Machine-learning estimates, not calculations

MgO (Fm-3m), Re_Mg + V_Mg complex, q = -2, rock-salt by ML-predicted r2SCAN → rate-limiting migration barrier 2.73 eV